Estimates for ideal, clean interfaces

Within surrogate r2SCAN+rVV10, P6/mmm hafnium diboride (0001) on a P6/mmm LaZn5(0001) substrate is found to have an ideal work of separation of 4.4 J m⁻².
Within surrogate r2SCAN+rVV10, P63/mmc ruthenium(10-10) on a P63/mmc thallium(0001) substrate is found to have an ideal work of separation of 2.58 J m⁻².
P63/mmc trititanium aluminide (0001) on a P6222 niobium digermanide (0001) substrate was studied in surrogate r2SCAN+rVV10, where its ideal work of separation equals 4.47 J m⁻².
I41md NbAs(001) on P-421m BaTe3(001) was studied in surrogate r2SCAN+rVV10 (remark: this method failed a lab check: work of separation), where its ideal work of separation equals 1.96 J m⁻².
P63/mmc Zr2InN(0001) on an I4/mcm rubidium azide (112) substrate was studied in surrogate r2SCAN+rVV10 (remark: this method failed a lab check: work of separation), where its ideal work of separation equals 0.85 J m⁻².
Within surrogate r2SCAN+rVV10, titanium(0001) bonded to TiAl-terminated Ti3AlN(111) (antiperovskite type) (remark: this method has passed no lab check, and failed one on pairs that react) is found to have an ideal work of separation of 4.35 J m⁻².
P6222 NbSi2(10-10) on Pm-3m NbRh3(110) was studied in surrogate r2SCAN+rVV10, where its ideal work of separation equals 5.39 J m⁻².
R-3 Ba2BiSbO6(11-20) on an Imma zinc orthostannate (010) [spinel (110)] substrate was studied in surrogate r2SCAN+rVV10, where its ideal work of separation equals 1.59 J m⁻².
ruthenium(0001) bonded to C-terminated Ti3AlC(111) (antiperovskite type) was studied in surrogate r2SCAN+rVV10 (remark: this method has passed no lab check, and failed one on pairs that react), where its ideal work of separation equals 5.25 J m⁻².
Within surrogate r2SCAN+rVV10, Cu(111) on GeO2(101) (rutile structure) (remark: this method failed a lab check: a work of adhesion's change between two substrates) is found to have an ideal work of separation of 1.59 J m⁻².
Within surrogate r2SCAN+rVV10, Imma BaAg2(011) on a P213 cobalt monosilicide (100) substrate is found to have an ideal work of separation of 1.79 J m⁻².
P-31m ditantalum nitride (10-10) on a P6/mmm LaZn5(0001) substrate was studied in surrogate r2SCAN+rVV10, where its ideal work of separation equals 2.97 J m⁻².
Pm-3m PaIr3(100) on a P63/mmc dysprosium(10-10) substrate was studied in surrogate r2SCAN+rVV10, where its ideal work of separation equals 4.72 J m⁻².
Pm-3m ScPt3(100) on P63/mmc Ti2GaC(0001) was studied in surrogate r2SCAN+rVV10, where its ideal work of separation equals 5.6 J m⁻².
I4/mmm Gd2BiO2(103) on a Pnma dinickel germanide (101) substrate was studied in surrogate r2SCAN+rVV10, where its ideal work of separation equals 1.5 J m⁻².
Within surrogate r2SCAN+rVV10, P4/mmm NbIr(100) on a P4/mbm V3B2(100) substrate is found to have an ideal work of separation of 5.77 J m⁻².